# A fitted model's guesses for materials that may not exist

| Formula | Symmetry | System | Theory | Formation energy [eV] |
|---|---|---|---|---|
| Ag<sub>2</sub>Ba<sub>3</sub>N | C2/c | neutral missing nitrogen atom (v<sub>N</sub>), N-rich | ML-r²SCAN | 1.2 |
| HfBaN<sub>2</sub> | P4/nmm | neutral missing nitrogen atom (v<sub>N</sub>), N-rich | ML-r²SCAN | 3.7 |
| tin antimonide | Fm-3m | neutral missing tin atom (v<sub>Sn</sub>), Sn-rich | ML-r²SCAN | 0.8 |
| lithium gallium telluride | P-3m1 | neutral missing lithium atom (v<sub>Li</sub>), Li-rich | ML-r²SCAN | 2.0 |
| Sn<sub>8</sub>Cd<sub>5</sub>La<sub>6</sub>Sr<sub>6</sub> | I4/m | neutral missing cadmium atom (v<sub>Cd</sub>), Cd-rich | ML-r²SCAN | 0.8 |
| PtIrBi<sub>3</sub>O<sub>11</sub> | P2<sub>1</sub> | neutral missing oxygen atom (v<sub>O</sub>), O-rich | ML-r²SCAN | 0.5 |
| ZrCe<sub>4</sub>N<sub>3</sub> | Pm-3m | neutral missing cerium atom (v<sub>Ce</sub>), Ce-rich | ML-r²SCAN | 1.8 |
| LaCoSi2 | R-3m | neutral Co vacancy, Co-rich | ML-r²SCAN | 1.2 |
| copper antimony ditelluride | P3m1 | neutral missing tellurium atom (v<sub>Te</sub>), Te-rich | ML-r²SCAN | 1.6 |
| ZnTi4B2S | P-6m2, #187 | neutral vacant Ti site (VTi), Ti-rich conditions | ML-r²SCAN | 3.7 |
| SnPb<sub>3</sub>Te<sub>4</sub> | Pm-3m | neutral missing tellurium atom (v<sub>Te</sub>), Te-rich | ML-r2SCAN+rVV10 | 2.3 |
| Bi<sub>2</sub>GdO<sub>4</sub>F | P4/mmm | neutral missing gadolinium atom (v<sub>Gd</sub>), Gd-rich | ML-r²SCAN | 13.7 |
| Mo4BN2 | C2/m | neutral N vacancy, N-rich | ML-r²SCAN | 1.1 |
| InMgAgSe<sub>3</sub> | Cm | neutral missing silver atom (v<sub>Ag</sub>), Ag-rich | ML-r2SCAN+rVV10 | 0.6 |
| Ag<sub>4</sub>Cr<sub>4</sub>U<sub>2</sub>Tb<sub>4</sub>Se<sub>17</sub> | C2/m | neutral missing uranium atom (v<sub>U</sub>), U-rich | ML-r²SCAN | 4.3 |
| NiAl12 | P4122 | neutral Ni vacancy, Ni-rich | ML-r²SCAN | 2.1 |
| Rh<sub>4</sub>La<sub>3</sub>Si<sub>4</sub> | I-43m | neutral missing lanthanum atom (v<sub>La</sub>), La-rich | ML-r²SCAN | 3.3 |
| BaIrV4 | Pmma | neutral Ba vacancy, Ba-rich | ML-r²SCAN | 2.1 |
| YNbO4 | P2/c | neutral O vacancy, O-rich | ML-r²SCAN | 6.0 |
| Bi<sub>2</sub>EuCsAs<sub>3</sub>S<sub>9</sub> | P-1 | neutral missing sulfur atom (v<sub>S</sub>), S-rich | ML-r2SCANh | 1.3 |
| AlCaSiBO<sub>6</sub> | C2 | neutral missing boron atom (v<sub>B</sub>), B-rich | ML-r²SCAN | 10.4 |
| SnCaSr<sub>2</sub>Se<sub>4</sub> | P2/m | neutral missing selenium atom (v<sub>Se</sub>), Se-rich | ML-r2SCAN+rVV10 | 4.2 |
| tungsten diselenide | P6<sub>3</sub>/mmc | neutral missing selenium atom (v<sub>Se</sub>), Se-rich | ML-r2SCAN+rVV10 | 3.2 |
| AlGaCu<sub>2</sub>Te<sub>4</sub> | I-4 | neutral missing aluminum atom (v<sub>Al</sub>), Al-rich | ML-r2SCAN+rVV10 | 2.2 |